1. Ti12Nb7B14Au2C3 in Amm2, No. 38: ML-r2SCAN bulk modulus divided by modulus of rigidity 1.4
2. Pd2PtAl6 in I4/mcm, No. 140: ML-r2SCAN bulk modulus divided by modulus of rigidity 4.0
3. Cs2Li2HfO4 in P-1: ML-r2SCAN bulk modulus divided by modulus of rigidity 2.2
4. AuRhSnTe3 in Cmcm, No. 63: ML-r2SCAN bulk modulus divided by modulus of rigidity 3.0
5. TiRh5 in Cmmm: ML-r2SCAN bulk modulus divided by modulus of rigidity 1.9
6. Zr2NiGa5 in Pbam: ML-r2SCAN bulk modulus divided by modulus of rigidity 1.6
7. Sr3Ta2N6 in I4/mmm: ML-r2SCAN bulk modulus divided by modulus of rigidity 2.0
8. LaRh6SiSb3 in P-6m2: ML-r2SCAN bulk modulus divided by modulus of rigidity 2.7
9. PdF2-type MgF2: ML-r2SCAN bulk modulus divided by modulus of rigidity 1.8
10. Hf6CSb in R-3, No. 148: ML-r2SCAN bulk modulus divided by modulus of rigidity 1.9
11. Pd5CuZn3 in P-31m, No. 162: ML-r2SCAN bulk modulus divided by modulus of rigidity 3.2
12. ScRhGe2 in P6/mmm: ML-r2SCAN bulk modulus divided by modulus of rigidity 2.2